# Learned estimates of DFT results for materials that may not exist (not first-principles results)

With ML-r2SCAN shifted to the HSE06 gap, we obtain for ordered Mg₀.₅Zn₀.₅S (P-4m2) a long-wavelength index of refraction of 2.13.

Calculations on Ti₅Pt₂Ag (I4/mcm) with ML-r2SCAN yield a density of states at the Fermi energy of 0.79 per eV per atom.

With ML-r2SCAN+rVV10 with HSE06 band edges, we obtain for Pnnm Pd2B(010) on P-3m1 Ge2As2Te5(0001) (remark: this method failed a lab check) a hole injection barrier of 0.34 eV.

Calculations on Ti3V2Cr6Ir (Immm) with ML-r2SCAN yield a spectral width of the indefinite-permittivity range of 0.000 eV.

With ML-r2SCAN, we obtain for Sr₃Ce₂Al₄Zn₄Ge₈ (P4mm) a spectral reflectance R(λ) at 650 nm of 49.2 %.

With ML-r2SCAN, we obtain for Ti₅Sb₂Mo₅C₁₂ (R-3m) a current spin polarization of 1 %.

With ML-r2SCAN, we obtain for Mg₁₇Mn₃ZnP₃Rh (Cm) a calculated density of 2.93 g/cc.

With ML-r2SCAN, we obtain for a neutral C vacancy in LaMnC₂ (Amm2) (μ_C at the C-rich limit) a formation energy without structural relaxation of 1.74 eV.